Surrogate-model predictions

| compound | system | theory | binding energy (positive if they attract) (F_O(+1) + La_Hf(+1) → F_O–La_Hf(+2)) [eV] |
|---|---|---|---|
| ferroelectric orthorhombic HfO2 | F_O–La_Hf pair | ML-estimated HSE06 | 0.09 |